Surrogate-model predictions

Within ML-estimated HSE06 hybrid DFT, As_In-F_i in cubic indium(III) phosphide (F-43m) is found to have a pair binding energy (energy released on pairing) for n-type limit, EF = Ec of 0.34 eV.
Within estimated HSE06 hybrid DFT, Ga_Si-Ti_C in 4H-silicon carbide (P63mc) (remark: shallow levels aren't counted) is found to have an acceptor ionization energy (-1/0) of 1.8 eV.
Within ML-HSE06 hybrid DFT, a pair made of a F-on-O substitution and vanadium at an interstitial site in ferroelectric orthorhombic hafnia is found to have a pair binding energy (energy released on pairing) for neutral defects of 1.09 eV.
Ag_Ga-Ti_Ga in zinc-blende gallium(III) arsenide (F-43m) was studied in ML-HSE06 hybrid DFT (remark: shallow levels aren't counted), where its trap level Et − Ev (-2/-1) equals 1.24 eV.
As_O-V_Y in cubic yttria was studied in ML-estimated HSE06 hybrid DFT (remark: shallow levels aren't counted), where its trap level Et − Ev (+2/+4) equals 1.6 eV.
Within surrogate HSE06 hybrid DFT, Mn_W-N_S in 2H-tungsten disulphide (remark: shallow levels aren't counted) is found to have a trap level Et − Ev (-2/0) of 1.26 eV.
A pair made of a Mn-on-Ga substitution and vanadium at an interstitial site in hexagonal gallium(III) nitride was studied in estimated HSE06 hybrid DFT (remark: shallow levels aren't counted), where its trap level Et − Ev (0/+1) equals 2.63 eV.
Ta on Ga's site next to interstitial Li in InGaZnO4 (P2/m) (an ordered alloy) was studied in surrogate HSE06 hybrid DFT, where its pair binding energy (energy released on pairing) for EF = Ev + Eg/2 equals -0.56 eV.
Ti_Al-F_i in α-aluminum oxide was studied in ML-estimated HSE06 hybrid DFT (remark: shallow levels aren't counted), where its trap level Et − Ev (-2/-1) equals 6.65 eV.
Within surrogate HSE06 hybrid DFT, Mn_Ga-H_i in 3C-gallium(III) phosphide (remark: shallow levels aren't counted) is found to have a trap level Et − Ev (-2/-1) of 2.04 eV.
Be_Si-P_Si in diamond cubic silicon (Fd-3m) was studied in ML-HSE06 hybrid DFT, where its pair binding energy (energy released on pairing) for neutral defects equals 2.27 eV.
Hf_Si-S_N in beta-silicon nitride was studied in ML-estimated HSE06 hybrid DFT, where its pair binding energy (energy released on pairing) for (Hf_Si-S_N) (q = -2) formed from Hf_Si (q = -1) + S_N (q = -1) equals 0.69 eV.
C_Ge-Be_i in rutile germania (P42/mnm) was studied in estimated HSE06 hybrid DFT, where its pair binding energy (energy released on pairing) for (C_Ge-Be_i) (q = 0) formed from C_Ge (q = 0) + Be_i (q = +2) + 2 e⁻ equals 2.3 eV.
Ni on Ga's site next to Si on Ga's site in beta-Ga2O3 (C2/m) was studied in ML-predicted HSE06 hybrid DFT, where its pair binding energy (energy released on pairing) for neutral defects equals 3.09 eV.
Al_Si-Cu_Si in α-quartz silicon dioxide (P3221) was studied in ML-predicted HSE06 hybrid DFT, where its pair binding energy (energy released on pairing) for (Al_Si-Cu_Si) (q = -3) formed from Al_Si (q = -1) + Cu_Si (q = -2) equals -1.32 eV.
Fe on Zr's site next to K on Hf's site in HfZrO4 (Pc) (an ordered alloy) was studied in estimated HSE06 hybrid DFT, where its pair binding energy (energy released on pairing) for (Fe_Zr-K_Hf) (q = +2) formed from Fe_Zr (q = +1) + K_Hf (q = +1) equals 0.54 eV.